Estimated by a model fitted to DFT

ML-estimated r2SCAN+rVV10 run on Pm-3m ScRh3(100) on P42/mnm RuO2(110) finished: work of separation W_sep = 3.51 J/m^2
ML-estimated r2SCAN+rVV10 run on film of KNbO₃(010) (Amm2) on Ba₂ZrO₄(001) (I4/mmm) finished: work of separation W_sep = 0.58 J/m^2
ML-estimated r2SCAN+rVV10 run on P21/m HfSe3(10-1) on P63/mmc TlInS2(0001) finished: work of separation W_sep = 0.27 J/m^2
ML-estimated r2SCAN+rVV10 run on film of Cu₃Sn(001) (Pmmn) on CdGeAs₂(110) (I4̄2d) (remark: this method failed a lab check: work of separation) finished: work of separation W_sep = 1.26 J/m^2